Machine-learning estimates for materials that may not exist

Compound  Method  Remark  Effective metal work function [eV]
BeSb on amorphous ZrO2 with 4.5 O/nm² between them  ML-r2SCAN  a learned potential made the glass; this method failed a lab check  3.88
film of AlSb on a-HfO2  ML-r2SCAN  a learned potential made the glass; this method failed a lab check  3.53
film of crystalline AlTc on a-ZrO2  ML-r2SCAN  a learned potential made the glass; this method failed a lab check  3.96
Hf3Ag on amorphous ZrO2  ML-r2SCAN  a learned potential made the glass; this method failed a lab check  3.71